Estimated by a model fitted to DFT

wurtzite AlN (space group P63mc), Hf on Al's site next to W on Al's site | estimated HSE06 hybrid DFT (remark: shallow levels aren't counted) | (+1/0) thermodynamic transition level above the valence band edge: 4.09 eV
HfSiO$_4$ (space group I4$_1$/amd), Al substituting for Hf adjacent to Cd substituting for Hf | estimated HSE06 hybrid DFT | binding energy ($\mathrm{Al_{Hf}}^{-1}$ + $\mathrm{Cd_{Hf}}^{-2}$ ⇌ ($\mathrm{Al_{Hf}}$-$\mathrm{Cd_{Hf}}$)$^{-3}$, isolated defects minus complex): -0.46 eV
m-ZrO$_2$, As substituting for Zr adjacent to the F interstitial | ML-HSE06 hybrid DFT | binding energy ($\mathrm{As_{Zr}}^{+1}$ + $\mathrm{F_{i}}^{+1}$ ⇌ ($\mathrm{As_{Zr}}$-$\mathrm{F_{i}}$)$^{+2}$, isolated defects minus complex): 0.14 eV
2H-MoS$_2$, Te substituting for S adjacent to the vanadium interstitial | ML-HSE06 hybrid DFT (remark: shallow levels aren't counted) | (+1/0) thermodynamic transition level above the valence band edge: 1.26 eV
diamond cubic Si, substitutional Pd adjacent to the Li interstitial | ML-HSE06 hybrid DFT (remark: shallow levels aren't counted) | (+1/0) thermodynamic transition level above the valence band edge: 0.49 eV
β-Si$_3$N$_4$, P substituting for Si adjacent to Sn substituting for Si | ML-predicted HSE06 hybrid DFT | binding energy ($\mathrm{P_{Si}}^{+1}$ + $\mathrm{Sn_{Si}}^{0}$ ⇌ ($\mathrm{P_{Si}}$-$\mathrm{Sn_{Si}}$)$^{+1}$, isolated defects minus complex): 0.14 eV
hexagonal La2O3 (space group P-3m1), C on La's site next to Te on O's site | ML-HSE06 hybrid DFT (remark: shallow levels aren't counted) | (+1/-3) thermodynamic transition level above the valence band edge: 4.02 eV
m-HfO$_2$, Ti substituting for Hf adjacent to the Cu interstitial | surrogate HSE06 hybrid DFT | binding energy ($\mathrm{Ti_{Hf}}^{-2}$ + $\mathrm{Cu_{i}}^{-1}$ ⇌ ($\mathrm{Ti_{Hf}}$-$\mathrm{Cu_{i}}$)$^{-3}$, isolated defects minus complex): -0.08 eV